## non-crystalline Ge–Si–As–S (12 at.% Ge, 13 at.% Si, 37 at.% As and 38 at.% S)
an ML model of a learned potential results
specific mass: 3.12 g/cm³

## S dissolved in Cu at 700 K
ML-r²SCAN results
free energy of grain boundary segregation: -0.96 eV

## Fm-3m Xe(100) on Pnma LaYO3(100)
ML-r²SCAN+rVV10 with HSE06 band edges results
ΔE<sub>v</sub> (Xe relative to LaYO<sub>3</sub>): -2.16 eV

## 1L platinum disulfide supported on magnesium (0001)
ML-r²SCAN+rVV10 results
work of adhesion W<sub>adh</sub> for rigid separation: 2.00 J m-2

## SnCN<sub>2</sub> (R-3m)
ML-r²SCAN results
elastic shear modulus: 18.3 GPa

## silver tantalate–La<sub>0.5</sub>Y<sub>0.5</sub>ScO<sub>3</sub> heterointerface on SrHf<sub>0.25</sub>Ti<sub>0.75</sub>O<sub>3</sub>(001)
an ML model of a dielectric-dependent hybrid with spin–orbit coupling results
remark: this method failed a lab check
ΔE<sub>v</sub> (AgTaO<sub>3</sub> relative to La<sub>0.5</sub>Y<sub>0.5</sub>ScO<sub>3</sub>): 0.67 eV

## MoCoZn<sub>3</sub> (I-4m2)
ML-r²SCAN results
plasma frequency ω<sub>p</sub>: 3.37 eV

## Co6SbSeO2 (Pmma)
ML-r²SCAN+rVV10 results
elastic shear modulus: 38.7 GPa